The following values are all machine-learning estimates of the named functional's results, rather than calculations or measurements. Some random noise has been added.

For one As atom in place of a host Si atom sitting between the Pd film and the SiGe(110) surface (remark: an idealized interface), we find the ML-predicted r2SCAN minimum segregation energy (interface minus semiconductor interior, at the most favourable site) to be -0.84 eV.
ML-predicted r2SCAN puts the bulk-to-interface segregation energy for one Al atom in an interstitial position at the Si(110) face beneath a layer of Be (remark: an idealized interface) at -1.61 eV.
The interfacial dopant segregation energy that ML-predicted r2SCAN assigns to the Na_i defect at the interface of Ni3B on Si(110) (remark: an idealized interface) is about -2.33 eV.
For interstitial Na placed at the V5Si3-on-SiGe(110) interface (remark: an idealized interface), the bulk-to-interface transfer energy (dopant energy at the best interface site minus that in the semiconductor) expected from ML-predicted r2SCAN is -1.5 eV.
ML-predicted r2SCAN | Ga substituting for Si at the interface that Si(111) forms with NbAu2 (relaxed from COD 1510446) (remark: an idealized interface) | segregation energy | -1.0 eV
[ML-predicted r2SCAN] The segregation energy (energy change on moving the dopant from inside the semiconductor to its most stable interface site) for an interface between amorphous Sn0.6Zn0.4O1.6 and Si(001) containing Be at a site normally held by Si (remark: an idealized interface; a learned potential made the glass) is about -1.3 eV.
We consider an interstitial Nb atom at the interface that Ge(001) forms with CaAg (relaxed from COD 1509163) (remark: an idealized interface), for which the ML-predicted r2SCAN bulk-to-interface segregation energy is -3.2 eV.
If you need the segregation energy for an interface between YGe and Si(110) containing an extra Ru atom between lattice sites (remark: an idealized interface), ML-predicted r2SCAN gives -3.3 eV.
At the ML-predicted r2SCAN level, the interfacial dopant segregation energy for Pt3In (relaxed from COD 9009698) on Si(110) with an interstitial Ag atom at the interface (remark: an idealized interface) is -2.11 eV.
Next is the Li interstitial placed at the Sr5Ge3-on-SiGe(001) interface (remark: an idealized interface), where ML-predicted r2SCAN puts the bulk-to-interface transfer energy (dopant energy at the best interface site minus that in the semiconductor) at about -0.6 eV.
